Machine-learning estimates, not calculations

estimated HSE06 hybrid DFT predicts that the N-Re pair (NGa–ReGa) in gallium nitride has a pair binding energy (energy cost of separating the pair) for (N$_\text{Ga}$–Re$_\text{Ga}$) (q = 0) from N$_\text{Ga}$ (q = 0) + Re$_\text{Ga}$ (q = 0) of 1.7 eV.
ML-predicted HSE06 hybrid DFT gives the Zr-Hf pair (Zr$_\text{Hf}$–Hf$_\text{i}$) in monoclinic hafnium oxide a pair binding energy (energy cost of separating the pair) for (Zr$_\text{Hf}$–Hf$_\text{i}$) (q = -2) from Zr$_\text{Hf}$ (q = 0) + Hf$_\text{i}$ (q = -2) of 0.65 eV.
ML-predicted HSE06 hybrid DFT gives the Ge-K pair (Ge$_\text{Si}$–K$_\text{i}$) in 4H-silicon carbide a pair binding energy (energy cost of separating the pair) for neutral defects of 0.07 eV.
ML-predicted HSE06 hybrid DFT gives the F-P pair (FO–PO) in alpha-quartz silica a pair binding energy (energy cost of separating the pair) for (F$_\text{O}$–P$_\text{O}$) (q = 0) from F$_\text{O}$ (q = +1) + P$_\text{O}$ (q = -1) of 3.04 eV.